MnZr(CO3)2 (R-3) / ML-r2SCAN+U and HSE06 / total (electronic + ionic) dielectric constant 13.1
film of HfGe on diamond (111) / ML-r2SCAN with HSE06 band edges (remark: this method failed a lab check) / electron injection barrier 4.01 eV
CuInO2 (P63/mmc) / ML-r2SCAN / total (electronic + ionic) dielectric constant 8.4
interface of NaTaO3 with SrSnO3, strained to La0.5Bi0.5AlO3 (001) / an ML model of a dielectric-dependent hybrid with spin–orbit coupling (remark: this method failed a lab check) / valence-band offset (first layer minus the second layer) 0.29 eV
Pm-3m SrTiO3(110) on Pa-3 RuTe2(110), fit 2 / ML-r2SCAN+rVV10 with HSE06 band edges / valence-band offset (film minus the substrate) -1.94 eV
MgNiBr4 (2L) / ML-r2SCAN+rVV10 (remark: this method failed a lab check) / energy per unit area required to separate the layers 0.204 J m⁻²
melt-quenched amorphous Al2O3-TiO2-Na2O-GeO2 (molar ratio 44.8:44.8:4.5:6) / ML-r2SCAN with HSE06's shift (remark: a learned potential made the glass; this method failed a lab check) / estimated Tauc-plot optical bandgap 4.39 eV
SrGa6N6F4O2 (2L) / ML-r2SCAN+rVV10 (remark: this method failed a lab check) / energy per unit area required to separate the layers 0.427 J m⁻²
glassy Sn0.82B0.1Li0.08O1.83 / ML-r2SCAN (remark: a learned potential made the glass) / static relative permittivity 13.7
hexagonal NbN (10-11) on top of orthorhombic NiGe (001) / ML-r2SCAN+rVV10 (remark: this method failed a lab check) / work per unit area to separate the interface into two free surfaces 3.25 J m⁻²
Pmc21 AlInN2(100) [wurtzite (11-20)] on P63mc AlN(11-20) / ML-r2SCAN+rVV10 with HSE06 band edges / valence-band offset (film minus the substrate) 0.69 eV
melt-quenched amorphous B13Fe72W15 / ML-r2SCAN (remark: a learned potential made the glass; the modulus is about 15% above a fully relaxed glass's) / Young's modulus 170 GPa
In2Rh6PbS13 (I41/amd) / ML-r2SCAN+rVV10 / estimated VBM–CBM gap 0.43 eV
Cs2PtCl6 (Fm-3m, cubic), V_Cl / ML-DD-RSH-CAM (remark: further charges may be stable) / trap level Et − Ev (0/1−) 4.36 eV
interface of AlxGa1−xAs (x = 0.25) with Al0.875Ga0.125As0.75P0.25, strained to GaAs (001) / ML-HSE06 with spin–orbit coupling (remark: this method failed a lab check) / valence-band offset (first layer minus the second layer) 0.46 eV
ordered Cd0.8Mg0.2S (100) surface (Cmc2_1, orthorhombic) / ML-r2SCAN+rVV10 / surface energy per unit area 0.56 J m⁻²
Hf6Sc3Ni5Ir (F-43m, cubic) / ML-r2SCAN / bulk modulus 135 GPa
glassy Al0.85B0.15O1.5 / ML-r2SCAN with HSE06's shift (remark: a learned potential made the glass; this method failed a lab check) / estimated Tauc-plot optical bandgap 5.83 eV
Cd (0001) bonded to LaPO4 (001) / ML-r2SCAN+rVV10 (remark: this method failed a lab check) / reversible work per unit area to separate the interface into two free surfaces 0.45 J m⁻²
SrLiP (P6_3/mmc, hexagonal), at 300 K / ML-r2SCAN / κL (isotopically pure) 4.4 W m-1 K-1
P-3m1 SrMg2N2(10-11) on F-43m CdSe(110), fit 2 / ML-r2SCAN+rVV10 (remark: this method failed a lab check) / work per unit area to separate the interface into two free surfaces 0.64 J m⁻²
Y3RhIr2 (P4/mmm, tetragonal) / ML-r2SCAN / bulk modulus 131 GPa
amorphous Si59Al41 oxynitride with 36% N / ML-r2SCAN (remark: a learned potential made the glass) / estimated E_gap (incl. tail states) 3.56 eV
Rb15AgO6 (I4/m, tetragonal) / ML-r2SCAN / estimated VBM–CBM gap 0.00 eV